Task: estimate the ML model of the study of adsorption in HSE06+D4 (starting from r²SCAN's structures) result for the (001) face of SrLaNiAs2 (space group C2/m).
Answer: HSE06+D4 adsorption energy of oxygen -0.33 eV

Q: What does an ML model of the study of adsorption in HSE06 (starting from r²SCAN's structures) give for the (113) surface of Zn13Ge2 (space group P-1)?
A: The ΔE_ads(HCOO) at the HSE06 level is -1.21 eV.